Estimated by a model fitted to DFT

ZrO2 [P42/nmc], vacancy-mediated Be diffusion, tetragonal, on Zr's site, paired with a vacancy of Zr, charge -6; ML-predicted r2SCAN; migration energy: 2.25 eV
alpha-SnO [P4/nmm], B_Sn-Na_Sn pair; surrogate HSE06; pair binding energy (B_Sn(+1) + Na_Sn(-1) → B_Sn–Na_Sn(0)): 0.67 eV
hafnon, HfSiO4, substitutional F on the O sublattice next to Zr on the Hf site; ML-estimated HSE06 (remark: shallow levels aren't counted); ε(+1/-1) referenced to the valence band edge: 5.38 eV
rutile TiO2, Sb at a site normally held by Ti as a nearest neighbour of substitutional F on the O site; surrogate HSE06; complex binding energy, F_O(+1) + Sb_Ti(0) → F_O–Sb_Ti(+1): -0.01 eV
diamond cubic Si [Fd-3m], Na_i interstitial beside Bi on the Si site; surrogate HSE06; binding energy (positive if they attract) (Bi_Si(0) + Na_i(+1) + e⁻ → Bi_Si–Na_i(0)): 0.18 eV
alpha-Al2O3 [R-3c], nearest-neighbor pair of a Sn_Al substitution and substitutional Nb on the Al sublattice; ML-HSE06; binding energy, neutral complex from neutral partners: 0.89 eV
β-Ga2O3, complex of the Se-on-O substitution and the Ge_Ga substitutional defect at nearest-neighbour separation; surrogate HSE06; binding energy when E_F lies at mid-gap: -0.07 eV
zinc-blende AlAs [F-43m], W substituting for Al and one Al atom in an interstitial position side by side; ML-estimated HSE06 (remark: shallow levels aren't counted); location of ε(+1/0) above the valence band edge: 1.38 eV